Machine-learning estimates, not calculations

{"formula": "I-42d CuGaS2(101) on P21/c Ca3WO6(001)", "xc": "estimated r²SCAN+rVV10", "ideal work of separation [J m⁻²]": 1.17}
{"formula": "film of LuPd(100) on LaRh2(100)", "xc": "estimated r²SCAN+rVV10", "ideal work of separation [J m⁻²]": 3.42}
{"formula": "film of Mo3Te4(01-12) on Nb(110)", "xc": "estimated r²SCAN+rVV10", "ideal work of separation [J m⁻²]": 1.88}
{"formula": "P-3m1 MgBr2(0001) on R-3m CaCN2(11-20)", "xc": "estimated r²SCAN+rVV10", "ideal work of separation [J m⁻²]": 0.28}
{"formula": "film of TaP(103) on hexagonal BN(0001)", "xc": "estimated r²SCAN+rVV10", "remark": "this method failed a lab check: work of separation", "ideal work of separation [J m⁻²]": 0.35}
{"formula": "film of Nb2Se(001) on TbN(100)", "xc": "estimated r²SCAN+rVV10", "remark": "this method failed a lab check: work of separation", "ideal work of separation [J m⁻²]": 1.48}
{"formula": "film of Ta2Si(211) on CoSi(100)", "xc": "estimated r²SCAN+rVV10", "ideal work of separation [J m⁻²]": 3.88}
{"formula": "P63/mmc PtSb(10-11) on P42/mnm RuO2(110)", "xc": "estimated r²SCAN+rVV10", "ideal work of separation [J m⁻²]": 1.55}
{"formula": "film of W5Si3(110) on AlAsO4(10-12)", "xc": "estimated r²SCAN+rVV10", "remark": "this method failed a lab check: work of separation", "ideal work of separation [J m⁻²]": 2.96}
{"formula": "film of Bi3Se4(0001) on CuPN2(110)", "xc": "estimated r²SCAN+rVV10", "remark": "this method failed a lab check: work of separation", "ideal work of separation [J m⁻²]": 0.51}
{"formula": "film of TaRu(110) on RbPrSe2(0001)", "xc": "estimated r²SCAN+rVV10", "remark": "this method failed a lab check: work of separation", "ideal work of separation [J m⁻²]": 0.43}
{"formula": "film of LaGa2(0001) on tetragonal MoO2(101)", "xc": "estimated r²SCAN+rVV10", "ideal work of separation [J m⁻²]": 2.99}
{"formula": "film of Ga(100) on TiGe2(010)", "xc": "estimated r²SCAN+rVV10", "ideal work of separation [J m⁻²]": 1.66}
{"formula": "P63/mmc Co(0001) on Cmcm ZrSi(010)", "xc": "estimated r²SCAN+rVV10", "ideal work of separation [J m⁻²]": 3.83}
{"formula": "film of LaPb3(110) on Ni2Si(100)", "xc": "estimated r²SCAN+rVV10", "ideal work of separation [J m⁻²]": 2.42}
{"formula": "Cmce Ga(100) on I4/mcm Ta2B(101)", "xc": "estimated r²SCAN+rVV10", "ideal work of separation [J m⁻²]": 3.53}